# Output of a DFT surrogate for possibly hypothetical materials (not first-principles results)

ML-DFT-r2SCAN run on trigonal Sc₄TiAuC₃ (P3m1) finished: smallest eigenvalue of the unscreened plasma frequency tensor = 1.1 eV
ML-DFT-r2SCAN run on rhombohedral Ti₂CSeS (R-3m) finished: smallest eigenvalue of the unscreened plasma frequency tensor = 0.6 eV
ML-DFT-r2SCAN run on hexagonal Sc₃IZn₃Si₂ (P-62m) finished: smallest eigenvalue of the unscreened plasma frequency tensor = 1.8 eV
ML-DFT-r2SCAN run on ZrAl2Ge (P4/mmm) finished: smallest eigenvalue of the unscreened plasma frequency tensor = 6.3 eV
ML-DFT-r2SCAN run on tetragonal YNb₂Zr₂C (P4/mmm) finished: smallest eigenvalue of the unscreened plasma frequency tensor = 3.2 eV
ML-DFT-r2SCAN run on tetragonal PdCu₃Zn₄ (P4/mmm) finished: smallest eigenvalue of the unscreened plasma frequency tensor = 7.7 eV
ML-DFT-r2SCAN run on monoclinic Ga₂Pt₂ZnIn₃ (Cm) finished: smallest eigenvalue of the unscreened plasma frequency tensor = 4.7 eV
ML-DFT-r2SCAN run on Ti3SiB5 (Cmcm) finished: smallest eigenvalue of the unscreened plasma frequency tensor = 3.0 eV
ML-DFT-r2SCAN run on triclinic Ni₈Pt₆Cu (P-1) finished: smallest eigenvalue of the unscreened plasma frequency tensor = 4.3 eV
ML-DFT-r2SCAN run on monoclinic Zr₂P (C2/m) finished: smallest eigenvalue of the unscreened plasma frequency tensor = 2.2 eV
ML-DFT-r2SCAN run on tetragonal Cr₅Ni₂Ga (I4/mmm) finished: smallest eigenvalue of the unscreened plasma frequency tensor = 2.0 eV
ML-DFT-r2SCAN run on tetragonal MnAu₆Zn (P4/mbm) finished: smallest eigenvalue of the unscreened plasma frequency tensor = 5.9 eV
ML-DFT-r2SCAN run on monoclinic GeNi₉Si₃ (C2/m) finished: smallest eigenvalue of the unscreened plasma frequency tensor = 2.7 eV
ML-DFT-r2SCAN run on tetragonal La₃Sn₂Ag (P4/mmm) finished: smallest eigenvalue of the unscreened plasma frequency tensor = 2.0 eV
ML-DFT-r2SCAN run on tetragonal MnZn₂In (P4/mmm) finished: smallest eigenvalue of the unscreened plasma frequency tensor = 6.4 eV
ML-DFT-r2SCAN run on orthorhombic Tm₂In₈Sn (Immm) finished: smallest eigenvalue of the unscreened plasma frequency tensor = 4.6 eV
ML-DFT-r2SCAN run on rhombohedral LaNiRhGa (R3m) finished: smallest eigenvalue of the unscreened plasma frequency tensor = 3.0 eV
ML-DFT-r2SCAN run on tetragonal Mg₆PdIn (I4/mmm) finished: smallest eigenvalue of the unscreened plasma frequency tensor = 6.1 eV
ML-DFT-r2SCAN run on triclinic Zn₂Re₃Ni₁₈Mo (P1) finished: smallest eigenvalue of the unscreened plasma frequency tensor = 1.6 eV
ML-DFT-r2SCAN run on monoclinic Ba₂AgAuAl (P2₁/m) finished: smallest eigenvalue of the unscreened plasma frequency tensor = 1.7 eV
ML-DFT-r2SCAN run on tetragonal NbAl (P4/nmm) finished: smallest eigenvalue of the unscreened plasma frequency tensor = 3.6 eV
ML-DFT-r2SCAN run on tetragonal BaRu₂GeBi (I4mm) finished: smallest eigenvalue of the unscreened plasma frequency tensor = 2.5 eV
ML-DFT-r2SCAN run on orthorhombic ScMg₃Rh (Cmmm) finished: smallest eigenvalue of the unscreened plasma frequency tensor = 3.5 eV
ML-r2SCAN+rVV10 run on tetragonal Cs₂Al₅CuH₂Au (I4/mmm) finished: smallest eigenvalue of the unscreened plasma frequency tensor = 1.2 eV
ML-DFT-r2SCAN run on rhombohedral Y₆MgNi (R-3m) finished: smallest eigenvalue of the unscreened plasma frequency tensor = 1.8 eV
ML-DFT-r2SCAN run on tetragonal La₂CoPtFe (P4/mmm) finished: smallest eigenvalue of the unscreened plasma frequency tensor = 2.9 eV
ML-DFT-r2SCAN run on hexagonal Y₃Al₅ (P6₃/mmc) finished: smallest eigenvalue of the unscreened plasma frequency tensor = 2.7 eV
ML-DFT-r2SCAN run on orthorhombic TiCuGe (Pnma) finished: smallest eigenvalue of the unscreened plasma frequency tensor = 2.2 eV
ML-DFT-r2SCAN run on MnGe (P63/mmc) finished: smallest eigenvalue of the unscreened plasma frequency tensor = 5.2 eV
ML-DFT-r2SCAN run on Pt7Ga4Zn (P-3m1) finished: smallest eigenvalue of the unscreened plasma frequency tensor = 5.2 eV
ML-DFT-r2SCAN run on HfZr2Si2 (P4/mbm) finished: smallest eigenvalue of the unscreened plasma frequency tensor = 3.3 eV
ML-r2SCAN+rVV10 run on tetragonal CaTh₂Sb₂ (P4/mbm) finished: smallest eigenvalue of the unscreened plasma frequency tensor = 1.8 eV